{"formula": "BeF₂(10-11)/HfSe₃(001)", "xc": "ML-r2SCAN+rVV10 with HSE06 band edges", "hole barrier from BeF₂ into HfSe₃ [eV]": -6.27}
{"formula": "R-3 CaPtF6(01-12) on P63/mmc MoTe2(0001)", "xc": "ML-r2SCAN+rVV10 with HSE06 band edges", "hole barrier from CaPtF₆ into MoTe₂ [eV]": -3.72}
{"formula": "AlAs(110)/ilmenite-type CaSnO₃(0001)", "xc": "ML-r2SCAN+rVV10 with HSE06 band edges", "hole barrier from AlAs into CaSnO₃ [eV]": 0.50}
{"formula": "Y₂SiO₅(10-1)/MoSe₂(0001)", "xc": "ML-r2SCAN+rVV10 with HSE06 band edges", "hole barrier from Y₂SiO₅ into MoSe₂ [eV]": -2.41}
{"formula": "BaZrO₃(100)/BiOI(001)", "xc": "ML-r2SCAN+rVV10 with HSE06 band edges", "hole barrier from BaZrO₃ into BiOI [eV]": 0.94}
{"formula": "Na₄OI₂(001)/TaON(100)", "xc": "ML-r2SCAN+rVV10 with HSE06 band edges", "hole barrier from Na₄OI₂ into TaON [eV]": 1.68}
{"formula": "CaZn₂As₂(10-11)/PbSe(111)", "xc": "ML-r2SCAN+rVV10 with HSE06 band edges", "hole barrier from CaZn₂As₂ into PbSe [eV]": 0.50}
{"formula": "InGaN₂(010) [wurtzite (10-10)]/SrZnF₄(001)", "xc": "ML-r2SCAN+rVV10 with HSE06 band edges", "hole barrier from InGaN₂ into SrZnF₄ [eV]": 4.11}
{"formula": "rhombohedral InSe(0001)/OsSb₂(010)", "xc": "ML-r2SCAN+rVV10 with HSE06 band edges", "hole barrier from InSe into OsSb₂ [eV]": -0.15}
{"formula": "triclinic HfZrO₄(001) [baddeleyite (001)]/AlGa₃N₄(010) [wurtzite (11-20)]", "xc": "ML-r2SCAN+rVV10 with HSE06 band edges", "hole barrier from HfZrO₄ into AlGa₃N₄ [eV]": -1.27}
{"formula": "GaAs(100)/Bi₂Al₄O₉(100)", "xc": "ML-r2SCAN+rVV10 with HSE06 band edges", "hole barrier from GaAs into Bi₂Al₄O₉ [eV]": 2.75}
{"formula": "AgScSe₂(0001)/WO₃(001)", "xc": "ML-r2SCAN+rVV10 with HSE06 band edges", "hole barrier from AgScSe₂ into WO₃ [eV]": 2.21}